Calculated results with some random noise added

crystal	symmetry	case	functional	remark	result
diamond cubic Si	Fd-3m	Au_Si-Na_i pair	approximate HSE06	at or just beyond a band edge in HSE06	E(+2/+1) − E_VBM 0.68 eV
fluorite CaF2	-	V_Ca-V_Ca complex	approximate HSE06	the host may rearrange around v_Ca–v_Ca(0); the host may rearrange around v_Ca–v_Ca(-1)	ε(0/-1) above the valence band maximum 1.57 eV
Hf0.5Zr0.5O2 in hafnia's polar orthorhombic form, with Hf and Zr in alternate (001) planes	-	V_Zr vacancy next to a H_i interstitial	approximate HSE06	the host may rearrange around v_Zr–H_i(+1); the host may rearrange around v_Zr–H_i(0)	distance of the +1/0 level below the conduction band 4.08 eV
HfO2	Pca21	complex of aluminum on the hafnium site and fluorine on the oxygen site	approximate HSE06	-	energy released by the reaction Al_Hf(-1) + F_O(+1) → Al_Hf–F_O(0) 0.8 eV